Surrogate-model predictions

Crystal & Theory & Remark & Interfacial work of separation [J m⁻²] \\
\hline
RuAl(110) on OsO2(110) (rutile structure) & estimated r2SCAN+rVV10 & this method has passed no lab check, and failed one on pairs that react & 2.78 \\
NiSb$_{2}$(101) covered by hexagonal La(0001) & estimated r2SCAN+rVV10 & - & 2.53 \\
Pb(001) on TiAl-ended Ti3AlN(111) (antiperovskite structure) & estimated r2SCAN+rVV10 & this method has passed no lab check, and failed one on pairs that react & 1.92 \\
Pm-3m LaZn(100) on Fm-3m AgCl(100) & estimated r2SCAN+rVV10 & this method failed a lab check: work of separation & 1.96 \\
P-3m1 Sb2Te(0001) on P-62m CaAgAs(0001) & estimated r2SCAN+rVV10 & this method failed a lab check: work of separation & 0.57 \\
Te$_{2}$O$_{5}$(10-1) covered by hexagonal MoTe$_{2}$(0001) & estimated r2SCAN+rVV10 & - & 0.27 \\
ScTe(10-13) covered by Ru(10-11) & estimated r2SCAN+rVV10 & - & 3.18 \\
HfIr$_{3}$(111) covered by LiTl(100) & estimated r2SCAN+rVV10 & - & 2.57 \\
TbHg(111) covered by WN(0001) & estimated r2SCAN+rVV10 & - & 4 \\
FeSn(0001) covered by PtTe$_{2}$(0001) & estimated r2SCAN+rVV10 & - & 1.28 \\
InSb(110) covered by SiC(110) [F-43m] & estimated r2SCAN+rVV10 & - & 1.2 \\
VB$_{2}$(10-12) covered by CoGe(110) & estimated r2SCAN+rVV10 & - & 4.16 \\
Ir$_{3}$Ge$_{7}$(100) covered by TiGa$_{3}$(001) & estimated r2SCAN+rVV10 & - & 2.65 \\
P63/mmc Tc(0001) on Fm-3m K2Te(111) & estimated r2SCAN+rVV10 & this method failed a lab check: work of separation & 0.86 \\
interface between Sn(100) and LaInO$_{3}$(010) & estimated r2SCAN+rVV10 & this method failed a lab check: a work of adhesion's change between two substrates & 1.66 \\
Ni$_{3}$P(110) covered by FePt(100) & estimated r2SCAN+rVV10 & - & 3.34 \\
triclinic HfZrO$_{4}$(001) [baddeleyite (001)] covered by HfO$_{2}$(010) [Pbca] & estimated r2SCAN+rVV10 & - & 3.41 \\
Pr$_{2}$O$_{2}$Se(0001) covered by ThIr$_{5}$(0001) & estimated r2SCAN+rVV10 & this method failed a lab check: work of separation & 2.05 \\
MgSe$_{2}$(110) covered by CaPtO$_{3}$(110) & estimated r2SCAN+rVV10 & - & 1.82 \\
CuAu(101) on O-ended PtCoO2(0001) (delafossite structure) & estimated r2SCAN+rVV10 & this method has passed no lab check, and failed one on pairs that react & 2.64 \\
V$_{3}$B$_{4}$(001) covered by YGa$_{2}$(0001) & estimated r2SCAN+rVV10 & - & 3.27 \\
Hf$_{5}$Ge$_{3}$(10-11) covered by Ta(110) & estimated r2SCAN+rVV10 & - & 3.81 \\
Na$_{2}$S(111) covered by ZnSe(111)A & estimated r2SCAN+rVV10 & - & 0.55 \\
P6222 NbGe2(10-10) on P-6m2 TaN(10-10) & estimated r2SCAN+rVV10 & - & 1.97 \\